Estimates for ideal, clean interfaces

| Formula | Theory | Work per unit area to separate the interface into two free surfaces [J/m^2] |
|---|---|---|
| Fm-3m ScSe(100) on Fm-3m PaAs(100) | ML-predicted r²SCAN+rVV10 | 0.94 |